Machine-learning estimates, not calculations

We ran ML-estimated r2SCAN+rVV10 on the ZrC (100)/Sr (10-11) interface and found that its work of separation is 1.44 J/m².
We ran ML-estimated r2SCAN+rVV10 on Pn-3m Cu2O(110) on P42/mnm GeO2(100) and found that its work of separation is 0.96 J/m².
When the NbAs (101)/ZrS2 (0001) interface is calculated with ML-estimated r2SCAN+rVV10 (remark: this method failed a lab check: work of separation), the work of separation is 0.55 J/m².
When the Mo (110)/BeO (10−10) interface is calculated with ML-estimated r2SCAN+rVV10 (remark: this method failed a lab check: a work of adhesion's change between two substrates), the work of separation is 1.14 J/m².
When the Os (10-11)/TiSe (10-10) interface is calculated with ML-estimated r2SCAN+rVV10, the work of separation is 3.47 J/m².
When the YCu5 (0001)/Sn (101) interface is calculated with ML-estimated r2SCAN+rVV10, the work of separation is 2.21 J/m².
We ran ML-estimated r2SCAN+rVV10 on Ni(001) on BeAl2O4(100) (olivine structure) (remark: this method failed a lab check: a work of adhesion's change between two substrates) and found that its work of separation is 1.85 J/m².
We ran ML-estimated r2SCAN+rVV10 on the Cu (100)/Bi2TeO6 (010) interface (remark: this method failed a lab check: work of separation) and found that its work of separation is 1.6 J/m².
We ran ML-estimated r2SCAN+rVV10 on the perovskite CaSnO3 (001)/SrTiO3 (110) interface and found that its work of separation is 2.96 J/m².
When Im-3m Na(110) on Fm-3m SrF2(110) is calculated with ML-estimated r2SCAN+rVV10 (remark: this method failed a lab check: work of separation), the work of separation is 0.44 J/m².
We ran ML-estimated r2SCAN+rVV10 on the Ni3Sn4 (001)/SrP (10-10) interface (remark: this method failed a lab check: work of separation) and found that its work of separation is 1.41 J/m².
We ran ML-estimated r2SCAN+rVV10 on I4/mcm Ta5Si3(101) on I4/mcm W5Si3(101) and found that its work of separation is 5.36 J/m².